Calculated results with some random noise added

We ran approximate HSE06 on the Mg_Al substitutional defect paired with the N_O substitutional defect at nearest-neighbour distance in α-Al2O3 and found that its thermodynamic charge transition level (+1/0) from the valence band is 1.47 eV.
When a complex of substitutional O on the C site and the B-on-C substitution at nearest-neighbour separation in 3C-SiC is calculated with approximate HSE06, the energy gain upon B_C(-1) + O_C(+2) → B_C–O_C(+1) is 1.53 eV.
When the Mg_Hf-Sr_Hf pair in monoclinic HfO2 is calculated with approximate HSE06 (remark: Mg_Hf–Sr_Hf(-4) may not be converged), the binding energy of the complex formed via Mg_Hf(-2) + Sr_Hf(-2) → Mg_Hf–Sr_Hf(-4) is -0.97 eV.
When Al on the Zr site beside Al in place of one Zr atom in monoclinic ZrO2 in P21/c is calculated with approximate HSE06 (remark: the host may rearrange around Al_Zr–Al_Zr(+1); a lower state of Al_Zr–Al_Zr(+1) may be missing), the +1/0 level relative to the VBM is 1.34 eV.
When a nearest-neighbor pair of a Sn atom occupying a Ga site and N on the As site in zinc-blende GaAs is calculated with approximate HSE06, the binding energy for N_As(0) + Sn_Ga(+1) + 2 e⁻ → N_As–Sn_Ga(-1) is 0.65 eV.
When Pt on Si's site next to Te on Si's site in silicon is calculated with approximate HSE06, the fixed-charge binding energy (q = 0) is 1.21 eV.
When migration of interstitial Ta in GeO2 in P42/mnm (rutile, charge +3) is calculated with approximate r2SCAN, the long-range migration barrier (along [0 0 1]) is 2.86 eV.
When C substituting for O immediately neighbouring the Mg_Si substitutional defect in alpha-quartz SiO2 in P3221 is calculated with approximate HSE06, the binding energy for C_O(0) + Mg_Si(-2) → C_O–Mg_Si(-2) is -0.24 eV.
We ran approximate HSE06 on interstitial H with charge +1 in germanium and found that its rate-limiting migration barrier (in all three dimensions) is 0.32 eV.
When Ar interstitial in charge state 0 in bulk 2H-WSe2 is calculated with approximate HSE06 (remark: r2SCAN's barrier changed by -0.32 eV from the smaller supercell to the larger, so it may not be converged in the cell's size), the migration barrier (within the (0 0 1) plane) is 1.42 eV.
When the Mg_Hf-Sc_Hf complex in HfZrO4 in Pc (an ordered alloy) is calculated with approximate HSE06, the binding energy for E_F pinned at mid-gap is -0.44 eV.
We ran approximate HSE06 on a nearest-neighbor pair of lithium at a gallium site and lithium substituting for gallium in β-Ga2O3 and found that its energy gain upon Li_Ga(-2) + Li_Ga(-1) → Li_Ga–Li_Ga(-3) is 0.02 eV.
When Hf on the Al sublattice directly beside a single Ti atom replacing Al in wurtzite AlN is calculated with approximate HSE06, the +2/+1 thermodynamic level (from VBM) is 2.74 eV.
When interstitial Zr [+4] in TiO2 in P42/mnm (rutile) is calculated with approximate HSE06 (remark: In r2SCAN a form with the displaced host atom further from the guest, or the host further rearranged, lies up to 0.5 eV below the lowest compact form), the migration barrier (along [0 0 1]) is 1.03 eV.
When a nearest-neighbor pair of silicon at an aluminum site and calcium on the lanthanum site in rhombohedral LaAlO3 in R-3c is calculated with approximate HSE06, the binding energy for all-neutral constituents is 5.35 eV.
We ran approximate HSE06 on the P-on-Si substitution immediately neighbouring one Ti atom in place of a host Si atom in β-Si3N4 (remark: some electrons of P_Si–Ti_Si(-5) may be the host's own; P_Si–Ti_Si(-5) may not be converged; some electrons of P_Si(-3) may be the host's own) and found that its binding energy at E_F = the conduction band's bottom is -1.29 eV.
We ran approximate HSE06 on N on S's site in 2H-MoS2 in P63/mmc and found that its transition level above valence band (0/-1) is 0.52 eV.
When one N atom in place of a host O atom as a nearest neighbour of substitutional Al on the Si site in hafnon, HfSiO4 is calculated with approximate HSE06 (remark: Al_Si–N_O(+4) has rearranged away from the named sites), the thermodynamic charge transition level (+4/+3) from the valence band is 0.99 eV.
When Br(i) [-1] in bixbyite In2O3 is calculated with approximate r2SCAN (remark: In r2SCAN a form with the displaced host atom further from the guest, or the host further rearranged, lies up to 0.3 eV below the lowest compact form), the rate-limiting migration barrier (in all three dimensions) is 1.74 eV.
We ran approximate HSE06 on the C_Ga-F_i complex in α-GaN (remark: C_Ga–F_i(+2) can rearrange into a lower defect; C_Ga–F_i can rearrange into a lower defect; F_i can rearrange into a lower defect) and found that its binding energy (positive if they attract) (Fermi level at the valence band's top) is 0.87 eV.
We ran approximate HSE06 on the first-neighbour pair formed by Hf at a site normally held by Y and O at an interstitial site in cubic Y2O3 in Ia-3 and found that its reaction energy gain for Hf_Y(0) + O_i(-2) → Hf_Y–O_i(-2) is -0.12 eV.
When O_C bound to a nearest-neighbour C vacancy, q = -1 in C (diamond-cubic, unpaired electrons: 3) is calculated with approximate r2SCAN (remark: The lowest form's or the saddle's largest moves, in the smaller cell and then in HSE06, add up to over 0.8 Å, so HSE06's value is less sure; If the spin changes on the way, to 1 unpaired electrons, the barrier in r2SCAN could be as low as 4.81 eV; If the spin changes on the way, to 1 unpaired electrons, the barrier in HSE06 could be as low as 5.16 eV), the rate-limiting migration barrier (in all three dimensions) is 5.22 eV.